Estimated by a model fitted to DFT

## baddeleyite-type hafnium dioxide, vanadium interstitial defect paired with a S dopant on an O site
estimated DFT-HSE06 results
remark: shallow levels aren't counted
transition level above valence band (+7/+5): 0.88 eV